Surrogate-model predictions

- Ti3AlC2(0001) on top of ZrGeTe4(010): ML-estimated r2SCAN+rVV10 (remark: this method failed a lab check: work of separation) work of separation 2.5 J/m²
- Cmc21 Al4CO4(010) on I41/amd ZrSiO4(110): ML-estimated r2SCAN+rVV10 work of separation 1.36 J/m²
- RuSe2(100) on top of Tl2O(0001): ML-estimated r2SCAN+rVV10 work of separation 0.52 J/m²
- CuAl2(110) on top of FeAl3Si2(110): ML-estimated r2SCAN+rVV10 work of separation 2.52 J/m²
- RuO2(100) on top of Si2N2O(010): ML-estimated r2SCAN+rVV10 (remark: this method failed a lab check: work of separation) work of separation 2.3 J/m²
- Pm(0001) on top of Mo2B(101): ML-estimated r2SCAN+rVV10 work of separation 3.44 J/m²
- Co2FeAl(111) on top of YB4(110): ML-estimated r2SCAN+rVV10 work of separation 4.22 J/m²
- TaNi3(001) on top of Au(110): ML-estimated r2SCAN+rVV10 work of separation 3.54 J/m²
- BaCO3(101) on top of Ba4Sb2O(001): ML-estimated r2SCAN+rVV10 work of separation 0.91 J/m²
- Pt(100) on top of FeRh(100): ML-estimated r2SCAN+rVV10 work of separation 5.4 J/m²
- Fm-3m Th(100) on Pna21 MgGeN2(100): ML-estimated r2SCAN+rVV10 (remark: this method failed a lab check: work of separation) work of separation 2.42 J/m²
- CoSi(100) on top of IrO2(100): ML-estimated r2SCAN+rVV10 work of separation 2.92 J/m²
- Fm-3m SrCl2(111) on P-3c1 Mg4Ta2O9(0001): ML-estimated r2SCAN+rVV10 work of separation 0.83 J/m²
- MoB2(10-14) on top of Ti2AlC(0001): ML-estimated r2SCAN+rVV10 work of separation 4.91 J/m²
- P63/mmc Tl(0001) on I-42d CuAlTe2(001): ML-estimated r2SCAN+rVV10 (remark: this method failed a lab check: work of separation) work of separation 0.41 J/m²
- V2C(110) on top of Ca2Ge(001): ML-estimated r2SCAN+rVV10 (remark: this method failed a lab check: work of separation) work of separation 2.35 J/m²
- Co2Si(001) on top of Zr3Al3C5(0001): ML-estimated r2SCAN+rVV10 work of separation 3.07 J/m²
- Au(111) on top of LuRh2(111): ML-estimated r2SCAN+rVV10 work of separation 3.31 J/m²
- Pb(001)–B-terminated VB2(0001) interface: ML-estimated r2SCAN+rVV10 (remark: this method has passed no lab check, and failed one on pairs that react) work of separation 1.55 J/m²
- Sn(100) on top of Ba2ZnAs2(110): ML-estimated r2SCAN+rVV10 (remark: this method failed a lab check: work of separation) work of separation 0.83 J/m²
- Cu2HgSiS4(010) on top of ZnSiN2(100): ML-estimated r2SCAN+rVV10 work of separation 0.96 J/m²
- HgPo(110) on top of Ta2B(101): ML-estimated r2SCAN+rVV10 work of separation 2.69 J/m²
- fcc Co(111) on top of NaCl(100): ML-estimated r2SCAN+rVV10 (remark: this method failed a lab check: work of separation) work of separation 0.47 J/m²
- PaAs(100) on top of Ba2Nb5O9(001): ML-estimated r2SCAN+rVV10 work of separation 1.82 J/m²
- Pt(001)–Ca-terminated CaZrO3(010) interface: ML-estimated r2SCAN+rVV10 (remark: this method failed a lab check: a work of adhesion's change between two substrates) work of separation 1.62 J/m²
- Pt2Te3(0001) on top of SrZn2P2(0001): ML-estimated r2SCAN+rVV10 (remark: this method failed a lab check: work of separation) work of separation 0.74 J/m²
- R-3m Sb(0001) on Fd-3m LaNi2(100): ML-estimated r2SCAN+rVV10 work of separation 1.51 J/m²
- Fm-3m Al(111) on P42/mnm CoF2(101): ML-estimated r2SCAN+rVV10 (remark: this method failed a lab check: work of separation) work of separation 1.14 J/m²
- CaF2(111) on top of Lu2Si2O7(010): ML-estimated r2SCAN+rVV10 work of separation 1.13 J/m²
- Pnma Cr3C(010) on Pnma Nb2C(100): ML-estimated r2SCAN+rVV10 work of separation 4.75 J/m²
- ThRh3(100) on top of W2B(211): ML-estimated r2SCAN+rVV10 work of separation 5.37 J/m²
- CuPd(110)–V-terminated V3Si(001) interface: ML-estimated r2SCAN+rVV10 (remark: this method has passed no lab check, and failed one on pairs that react) work of separation 3.87 J/m²